1. Sc8TcCu2 [No. 12]: ML-r2SCAN meta-GGA ε″ (interband, 1.25 eV) 28
2. Y4RhGa3 [P4/mmm]: ML-r2SCAN meta-GGA ε″ (interband, 1.25 eV) 34